Rough figures, taken from calculations and perturbed at random.

Checked the approximate HSE06 E<sub>b</sub> for neutral defects (energy cost of separating the pair) for a gallium–gallium defect pair (Ga<sub>Al</sub>–Ga<sub>Al</sub>) in α-aluminum(III) oxide (R-3c, rhombohedral) and got about -0.10 eV.
Using approximate HSE06, we find that the E<sub>b</sub> for neutral defects (energy cost of separating the pair) for Te on As's site next to a vacancy of In in CuAu-I ordered InGaAs2 (P-4m2, an ordered alloy) (remark: v_In can rearrange into a lower defect) is about 0.97 eV.
Here the E<sub>b</sub> for neutral defects (energy cost of separating the pair) for a tin–vacancy defect pair (Sn<sub>In</sub>–V<sub>In</sub>) in indium gallium zinc oxide (InGaZnO<sub>4</sub>) (P2/m, monoclinic, an ordered alloy) (remark: the host may rearrange around v_In(0)) is given by approximate HSE06 as 1.81 eV.
Turning to an indium–hydrogen defect pair (In<sub>Ga</sub>–H<sub>i</sub>) in β-gallium sesquioxide, the approximate HSE06 E<sub>b</sub> for neutral defects (energy cost of separating the pair) amounts to 0.3 eV.
For reference, the approximate HSE06 E<sub>b</sub> for neutral defects (energy cost of separating the pair) for O on N's site next to Y on Al's site in wurtzite AlN (P63mc) is about 1.37 eV.
The approximate HSE06 E<sub>b</sub> for neutral defects (energy cost of separating the pair) for a boron–silicon defect pair (B<sub>Ga</sub>–Si<sub>Ga</sub>) in zinc-blende gallium monoarsenide is about -0.20 eV.
Next is N on O's site next to interstitial H in HfSiO4 (I41/amd), where approximate HSE06 puts the E<sub>b</sub> for neutral defects (energy cost of separating the pair) at 5.60 eV.
For a gallium–indium defect pair (Ga<sub>As</sub>–In<sub>Ga</sub>) in cubic gallium monoarsenide, the approximate HSE06 E<sub>b</sub> for neutral defects (energy cost of separating the pair) is about 0.0 eV.
The E<sub>b</sub> for neutral defects (energy cost of separating the pair) obtained with approximate HSE06 for a beryllium–vacancy defect pair (Be<sub>Ga</sub>–V<sub>Sb</sub>) in zinc-blende gallium(III) antimonide (remark: v_Sb can rearrange into a lower defect) is 1.58 eV.
Property: E<sub>b</sub> for neutral defects (energy cost of separating the pair); system: a beryllium–silicon defect pair (Be<sub>B</sub>–Si<sub>B</sub>) in c-boron monoarsenide; approximate HSE06 value: 2.78 eV.
Note that the approximate HSE06 E<sub>b</sub> for neutral defects (energy cost of separating the pair) for Al on Si's site next to As on Si's site in diamond cubic Si (Fd-3m) is about 1.29 eV.
For the E<sub>b</sub> for neutral defects (energy cost of separating the pair) for an aluminum–indium defect pair (Al<sub>Ga</sub>–In<sub>Ga</sub>) in hexagonal gallium mononitride, the approximate HSE06 value is about 0.11 eV.
